ML-HSE06 hybrid DFT predicts that Li3SiTe3 [P-31m] has an estimated bandgap energy of 2.40 eV.
ML-r2SCAN+rVV10 predicts that Ni2InSb3 [P3] has a formation energy from the elements of -0.17 eV/atom.
ML-r2SCAN with HSE06 band edges predicts that GdSi on AlGaN2(000-1) (remark: this method failed a lab check; 4f levels left out) has an E_c − E_F at the interface of 1.80 eV.
ML-r2SCAN meta-GGA predicts that a neutral V_{N} center in monoclinic Sc3Hf3TaN8 [No. 12] (at the N-rich extreme) has an E_f of 4.16 eV.
ML-r2SCAN+rVV10 with HSE06 band edges predicts that the Nb3Pt(111) (Pm-3n)/Cu2MgSiS4(010) (Pmn21) contact (remark: this method failed a lab check) has an E_c − E_F at the interface of 1.69 eV.
ML-r2SCAN+rVV10 gives a (001) slab of orthorhombic Al4BiAs3 [No. 68] a surface energy σ of 0.82 J m⁻².
ML-r2SCAN+rVV10 predicts that Pa2VS6 [C2/m] (at 300 K) has a lattice thermal conductivity κ_l in the absence of isotopic disorder of 3.9 W/(m K).
ML-r2SCAN+rVV10 with HSE06 band edges predicts that the La2O2Se(0001) (P-3m1)/BaTe(100) (Fm-3m) heterointerface has a ΔE_v (film relative to the substrate) of -0.50 eV.
ML-r2SCAN meta-GGA gives a (131) slab of monoclinic Fe4Ga3 [No. 12] an E_vac − E_F of 4.61 eV.
ML-r2SCAN meta-GGA gives a (131) slab of orthorhombic Cs2BaNb2O7 [No. 42] a surface energy σ of 0.54 J m⁻².
ML-r2SCAN+rVV10 predicts that RbSe6 [C2/c] has an estimated bandgap energy of 0.34 eV.
ML-r2SCAN+D4 predicts that the (110) surface of AgAlSe2 [I-42d] has a VBM depth below vacuum of 6.09 eV.
ML-r2SCAN meta-GGA gives orthorhombic HfTi2CrH5 [No. 44] a plasma frequency of 2.47 eV.
ML-r2SCAN meta-GGA predicts that Ra6SrTh(BO3)6 [R-3] (temperature: 300) has a κ_L (avg., isotopically pure, 300 K, r2SCAN-BTE) of 0.81 W/(m K).
ML-r2SCAN+rVV10 gives triclinic CuSe6Br2 [No. 2] a hole effective mass of 3.01 mₑ.
ML-HSE06 with spin–orbit coupling gives the InxAl1−xN (x = 0.125)–In0.0625Al0.625Ga0.3125N heterointerface (substrate: AlN(10−10)) (remark: this method failed a lab check) a ΔE_v (first layer relative to the second layer) of -0.14 eV.